Properties predicted by machine learning.

monoclinic AgBO2 (silver metaborate) in Cc, point defect N_{O}
functional: ML-HSE06
remark: further charges may be stable
E(0/−) - E_VBM: 1.1 eV